These calculated values have been blurred a little, so none is exact

| crystal | case | theory | E(−/3−) - E_VBM [eV] |
|---|---|---|---|
| ferroelectric orthorhombic HfO₂ | Sc atom occupying a Hf lattice site next to a Mg atom occupying a Hf lattice site | approximate DFT-HSE06 | 1.86 |